# Output of a DFT surrogate for possibly hypothetical materials (not calculations)

Task: estimate the ML-r²SCAN result for tetragonal HfNb₄C₄ (space group I4/m, tetragonal).
Answer: estimated bandgap 0.00 eV

Q: What does ML-r²SCAN give for orthorhombic Fe₂Pt₃Sn (space group Cmmm, orthorhombic)?
A: The estimated bandgap is 0.00 eV.